Compound, Symmetry, Case, Method, Remark, Result
Ta3GaN2, "P4mm, #99", "neutral N vacancy defect (v_N), N-rich", ML-DFT (r2SCAN), -, ΔEf 1.9 eV
CsTlLi2Cl6, "C2/c, #15", -, ML-hybrid DFT (HSE06), -, predicted Eg 3.5 eV
β-Al1.5In0.25Ga0.25O3/β-Al0.5In0.5GaO3 on β-AlGaO3(−201), -, -, an ML model of a dielectric-dependent hybrid with spin–orbit coupling, this method failed a lab check, hole barrier from β-Al1.5In0.25Ga0.25O3 into β-Al0.5In0.5GaO3 -0.6 eV
1L-Sb2Te3/Ag (100) interface, -, -, ML-r2SCAN+rVV10 with HSE06 band edges, this method failed a lab check, Ec − EF at the interface -0.3 eV